Learned estimates of DFT results for possibly hypothetical materials

Crystal	Theory	Remark	Predicted optical band gap (Tauc) [eV]
amorphous Si46Mo44Ni10 oxynitride with 37% N	ML-r²SCAN with HSE06's shift	a learned potential made the glass; this method failed a lab check	3.3
a-Ge-Sb-In (17 at.% Sb and 16 at.% In, balance Ge)	ML-r²SCAN with HSE06's shift	a learned potential made the glass; this method failed a lab check	0.3
amorphous In66Ga21W13 oxide	ML-r²SCAN with HSE06's shift	a learned potential made the glass; this method failed a lab check	3.1
amorphous Ge18As15Te43Se24	ML-r²SCAN with HSE06's shift	a learned potential made the glass; this method failed a lab check	0.9